La0.5Y0.5Al0.5Sc0.5O3/AgNbO3 heterojunction, (001) orientation, at the in-plane lattice constant of LSAT by an ML model of a dielectric-dependent hybrid with spin–orbit coupling (remark: this method failed a lab check) → band offset VBM(La0.5Y0.5Al0.5Sc0.5O3) − VBM(AgNbO3) -1.16 eV